ML-GW (G₀W₀@r²SCAN) predicts that the magnesium tantalum oxide MgTa2O6 (space group Pnma, No. 62) has an estimated band gap of 5.57 eV.
ML-r2SCAN meta-GGA predicts that Cs2Pd(PO4)2 (space group P-1, No. 2) has a hole effective mass mh* of 10.8 m0.